Q: What does ML-SCAN give for LiTlAt6Rh6Br6 [C2/m]?
A: The E_f is -0.43 eV per atom.